Neural-network predictions for possibly hypothetical materials:

ML-DFT (r2SCAN) run on orthorhombic La₂YSbO₇ [Imma] finished: effective mass (holes) = 1.48 m_e